Output of a DFT surrogate.

rhombohedral ScKSe₂ in R3̄m, 300 K
functional: ML-r²SCAN+rVV10
lattice contribution to thermal conductivity in the isotopically pure limit: 4.8 W/(m·K)

orthorhombic Ni₂V₂O₇ (nickel pyrovanadate) in Fdd2
functional: ML-r²SCAN+U
modulus of rigidity: 42.1 GPa